Machine-learning estimates, not calculations

[ML-predicted r²SCAN+rVV10] Pm-3m AuZn(100) on Pm-3m TiTc(111): W_sep = 3.7 J m⁻²
[ML-predicted r²SCAN+rVV10] YSi2(001) [I41/amd] deposited on ScGe(010) [Cmcm]: W_sep = 2.2 J m⁻²
[ML-predicted r²SCAN+rVV10] Si2N2O(010) [Cmc21] deposited on KLaTe2(01-12) [R-3m]: W_sep = 1.5 J m⁻²
[ML-predicted r²SCAN+rVV10] ZrB2(10-11) [P6/mmm] deposited on Fe3Al(110) [Fm-3m]: W_sep = 3.9 J m⁻²
[ML-predicted r²SCAN+rVV10] TiAl(001) [P4/mmm] deposited on Ti3Al(20-21) [P63/mmc]: W_sep = 4.4 J m⁻²
[ML-predicted r²SCAN+rVV10] AgAlO2(10-10) [P63/mmc] deposited on PdSe2(001) [Pbca]: W_sep = 0.4 J m⁻²
[ML-predicted r²SCAN+rVV10] Ti(0001)/YAlO3(010) interface (remark: this method failed a lab check: a work of adhesion's change between two substrates): W_sep = 3.4 J m⁻²
[ML-predicted r²SCAN+rVV10] F-43m ScPtSb(110) on P42/mnm MgF2(100): W_sep = 0.6 J m⁻²
[ML-predicted r²SCAN+rVV10] SiS2(110) [Ibam] deposited on YOF(01-12) [R-3m]: W_sep = 0.2 J m⁻²
[ML-predicted r²SCAN+rVV10] HfIr3(100) [Pm-3m] deposited on K2Pt(111) [Fm-3m] (remark: this method failed a lab check: work of separation): W_sep = 1.7 J m⁻²
[ML-predicted r²SCAN+rVV10] Fm-3m CaO(100) on Pnma SrCO3(101): W_sep = 0.6 J m⁻²
[ML-predicted r²SCAN+rVV10] Im-3m Mo(111) on Fm-3m LiBr(100) (remark: this method failed a lab check: work of separation): W_sep = 0.8 J m⁻²
[ML-predicted r²SCAN+rVV10] Ru(10-10) [P63/mmc] deposited on PbClF(001) [P4/nmm] (remark: this method failed a lab check: work of separation): W_sep = 0.9 J m⁻²
[ML-predicted r²SCAN+rVV10] Pnma MoO3(100) on I-42d ZnGeP2(100): W_sep = 0.7 J m⁻²
[ML-predicted r²SCAN+rVV10] Sn(101) [I41/amd] deposited on AgInSe2(101) [I-42d] (remark: this method failed a lab check: work of separation): W_sep = 0.7 J m⁻²
[ML-predicted r²SCAN+rVV10] Ti2AlN(0001) [P63/mmc] deposited on In(101) [I4/mmm]: W_sep = 3.1 J m⁻²
[ML-predicted r²SCAN+rVV10] Be(0001) [P63/mmc] deposited on CdGeAs2(101) [I-42d] (remark: this method failed a lab check: work of separation): W_sep = 0.9 J m⁻²
[ML-predicted r²SCAN+rVV10] NiSb(10-11) [P63/mmc] deposited on Ag(100) [Fm-3m]: W_sep = 2.2 J m⁻²
[ML-predicted r²SCAN+rVV10] Ir(111)/Ta-terminated tungsten carbide-structured TaN(10−11) interface (remark: this method has passed no lab check, and failed one on pairs that react): W_sep = 5.2 J m⁻²
[ML-predicted r²SCAN+rVV10] Na(111) [Im-3m] deposited on NbGe2(0001) [P6222]: W_sep = 1.1 J m⁻²
[ML-predicted r²SCAN+rVV10] Fd-3m YRh2(100) on I-4 ZnAl2Se4(100) (remark: this method failed a lab check: work of separation): W_sep = 2.1 J m⁻²
[ML-predicted r²SCAN+rVV10] Fe(110) [Im-3m] deposited on AgAlTe2(103) [I-42d] (remark: this method failed a lab check: work of separation): W_sep = 2 J m⁻²
[ML-predicted r²SCAN+rVV10] VP(10-10) [P63/mmc] deposited on Cr3C(010) [Pnma]: W_sep = 4.6 J m⁻²
[ML-predicted r²SCAN+rVV10] Co2MnSi(110) [Fm-3m] deposited on Sc5Si3(10-10) [P63/mcm]: W_sep = 3.6 J m⁻²